1. Mg(0001) deposited on corundum-structured Al<sub>2</sub>O<sub>3</sub>(0001): ML-r2SCAN+rVV10 (remark: this method failed a lab check) W<sub>sep</sub> 1.0 J m⁻²
2. Ta(110) deposited on LaAlO<sub>3</sub>(10−14): ML-r2SCAN+rVV10 (remark: this method failed a lab check) W<sub>sep</sub> 2.1 J m⁻²
3. Ca(111) deposited on Ca-terminated CaZrO<sub>3</sub>(010): ML-r2SCAN+rVV10 (remark: this method failed a lab check) W<sub>sep</sub> 1.0 J m⁻²
4. Pd(111) deposited on BaWO<sub>4</sub>(001): ML-r2SCAN+rVV10 (remark: this method failed a lab check) W<sub>sep</sub> 0.7 J m⁻²
5. W(110) on MoSi-ended Mo3Si(001) (A15 structure): ML-r2SCAN+rVV10 (remark: this method failed a lab check) W<sub>sep</sub> 4.9 J m⁻²
6. Cd(0001) deposited on ScN(001): ML-r2SCAN+rVV10 (remark: this method failed a lab check) W<sub>sep</sub> 0.8 J m⁻²
7. Zr(0001) deposited on PtCoO<sub>2</sub>(01−12): ML-r2SCAN+rVV10 (remark: this method failed a lab check) W<sub>sep</sub> 4.8 J m⁻²
8. Au(001) deposited on LiF(110): ML-r2SCAN+rVV10 (remark: this method failed a lab check) W<sub>sep</sub> 0.5 J m⁻²
9. Tl(0001) deposited on CaSnO<sub>3</sub>(001): ML-r2SCAN+rVV10 (remark: this method failed a lab check) W<sub>sep</sub> 0.8 J m⁻²
10. Hf(0001) deposited on B-terminated ScB<sub>2</sub>(11−21): ML-r2SCAN+rVV10 (remark: this method failed a lab check) W<sub>sep</sub> 5.2 J m⁻²
11. Na(110) on ReB2(10−10) (rhenium diboride structure): ML-r2SCAN+rVV10 (remark: this method failed a lab check) W<sub>sep</sub> 1.7 J m⁻²
12. Ni(001) deposited on C-terminated W<sub>2</sub>C(110): ML-r2SCAN+rVV10 (remark: this method failed a lab check) W<sub>sep</sub> 3.9 J m⁻²
13. Co(0001) deposited on NiGe(111): ML-r2SCAN+rVV10 (remark: this method failed a lab check) W<sub>sep</sub> 3.2 J m⁻²
14. Ir(111) on B2O3(01−11) (trigonal boria structure): ML-r2SCAN+rVV10 (remark: this method failed a lab check) W<sub>sep</sub> 0.4 J m⁻²
15. RuAl(110) on AlF3(01−12) (rhombohedral trifluoride structure): ML-r2SCAN+rVV10 (remark: this method failed a lab check) W<sub>sep</sub> 0.5 J m⁻²
16. AgMg(110) deposited on tetragonal zirconia-structured ZrO<sub>2</sub>(001): ML-r2SCAN+rVV10 (remark: this method failed a lab check) W<sub>sep</sub> 1.1 J m⁻²
17. CuZn(110) deposited on CaO(001): ML-r2SCAN+rVV10 (remark: this method failed a lab check) W<sub>sep</sub> 0.8 J m⁻²
18. Ba(110) deposited on Si-terminated W<sub>5</sub>Si<sub>3</sub>(110): ML-r2SCAN+rVV10 (remark: this method failed a lab check) W<sub>sep</sub> 2.0 J m⁻²
19. Os(0001) on WO2(111) (tugarinovite structure): ML-r2SCAN+rVV10 (remark: this method failed a lab check) W<sub>sep</sub> 2.4 J m⁻²
20. Fe(110) deposited on Ni<sub>2</sub>B(112): ML-r2SCAN+rVV10 (remark: this method failed a lab check) W<sub>sep</sub> 4.6 J m⁻²
21. Rh(111) deposited on Si-terminated Ti<sub>3</sub>SiC<sub>2</sub>(0001): ML-r2SCAN+rVV10 (remark: this method failed a lab check) W<sub>sep</sub> 5.0 J m⁻²
22. Na(110) deposited on zinc blende-structured SiC(110): ML-r2SCAN+rVV10 (remark: this method failed a lab check) W<sub>sep</sub> 1.3 J m⁻²
23. RuAl(110) deposited on Sb<sub>2</sub>O<sub>3</sub>(100): ML-r2SCAN+rVV10 (remark: this method failed a lab check) W<sub>sep</sub> 0.8 J m⁻²
24. CuPd(110) deposited on NiGe(210): ML-r2SCAN+rVV10 (remark: this method failed a lab check) W<sub>sep</sub> 2.9 J m⁻²
25. Ni(001) deposited on ZrO2-terminated BaZrO<sub>3</sub>(001): ML-r2SCAN+rVV10 (remark: this method failed a lab check) W<sub>sep</sub> 1.7 J m⁻²
26. Ti(0001) on TaN-ended Ta2N(−12−11) (ε-Fe2N structure): ML-r2SCAN+rVV10 (remark: this method failed a lab check) W<sub>sep</sub> 4.7 J m⁻²
27. La(001) deposited on Sc<sub>2</sub>Si<sub>2</sub>O<sub>7</sub>(110): ML-r2SCAN+rVV10 (remark: this method failed a lab check) W<sub>sep</sub> 1.3 J m⁻²
28. Al(001) deposited on TiC(110): ML-r2SCAN+rVV10 (remark: this method failed a lab check) W<sub>sep</sub> 3.9 J m⁻²
29. Pt<sub>3</sub>Sn(111) deposited on CaO(001): ML-r2SCAN+rVV10 (remark: this method failed a lab check) W<sub>sep</sub> 1.1 J m⁻²
30. In(101) on TiSi2(111) (C54 structure): ML-r2SCAN+rVV10 (remark: this method failed a lab check) W<sub>sep</sub> 1.3 J m⁻²
31. Pd(111) deposited on B-terminated ScB<sub>2</sub>(0001): ML-r2SCAN+rVV10 (remark: this method failed a lab check) W<sub>sep</sub> 4.8 J m⁻²
32. W(110) on O-ended PtCoO2(01−11) (delafossite structure): ML-r2SCAN+rVV10 (remark: this method failed a lab check) W<sub>sep</sub> 3.8 J m⁻²